Surrogate-model predictions (not first-principles results):

Compound & Space group & Method & Electron effective mass m* [m_0] \\
\hline
Ba3AsP & C2/c & ML-r2SCAN+rVV10 & 0.42 \\
Sm2O2(HfO3) & Cmcm & ML-r2SCAN meta-GGA & 0.55 \\
triclinic Bi4 Te7 V1 & P1, No. 1 & ML-r2SCAN+rVV10 & 0.50 \\
orthorhombic Al1 Cr1 Nb1 O7 & Pnma, No. 62 & ML-r2SCAN meta-GGA & 4.4 \\
orthorhombic C$_3$H$_3$F$_3$NNaO$_3$Te & Pnma, No. 62 & ML-r2SCAN+rVV10 & 4.5 \\
triclinic F3 O8 Pr6 S4 Sc3 & P-1, No. 2 & ML-r2SCAN meta-GGA & 1.39 \\
TlIn5Se8 & C2/m & ML-r2SCAN+rVV10 & 0.39 \\
monoclinic C$_4$H$_{14}$Cl$_4$N$_2$Sn & P2$_1$/c, No. 14 & ML-r2SCAN+rVV10 & 1.37 \\
monoclinic C$_{12}$H$_{12}$P$_2$N$_8$ & P2$_1$/c, No. 14 & ML-r2SCAN+rVV10 & 4.7 \\
orthorhombic Ag2 Cl4 Cs1 Rb1 & I222, No. 23 & ML-r2SCAN+rVV10 & 0.50 \\
orthorhombic Ge1 Li1 O3 Rb1 & Pna2$_1$, No. 33 & ML-r2SCAN meta-GGA & 0.47 \\
orthorhombic F2 O1 Zn2 & Ibam, No. 72 & ML-r2SCAN meta-GGA & 0.37 \\
monoclinic Cl3 H1 Sr1 & P2$_1$/c, No. 14 & ML-r2SCAN+rVV10 & 0.48 \\
tetragonal Ag1 Al1 Ge1 S4 & I-4, No. 82 & ML-r2SCAN meta-GGA & 0.74 \\
BaB2As2 & P2/m & ML-r2SCAN+rVV10 & 0.43 \\
monoclinic chromium dioxide (CrO$_2$) & C2/m, No. 12 & ML-r2SCAN+rVV10, without spin-orbit coupling, over all directions & 3.0 \\
trigonal In1 Na2 O4 Y1 & P-3m1, No. 164 & ML-r2SCAN meta-GGA & 0.40 \\
tetragonal I4 Na2 S1 & I4/m, No. 87 & ML-r2SCAN+rVV10 & 0.76 \\
triclinic In1 Ir1 Li1 Sb1 Se3 & P-1, No. 2 & ML-r2SCAN meta-GGA & 0.47 \\
Ba2CdSi3H6F24 & P1 & ML-r2SCAN+rVV10 & 0.74 \\
monoclinic B2 Mg3 N6 Re1 & P2$_1$/c, No. 14 & ML-r2SCAN meta-GGA & 2.24 \\
MgFeVW3O14 & P21 & ML-r2SCAN+U & 13.0 \\
rhombohedral F6 K4 Mg1 & R-3c, No. 167 & ML-r2SCAN meta-GGA & 0.56 \\
Cd5TeSe4 & Imm2 & ML-r2SCAN meta-GGA & 0.097 \\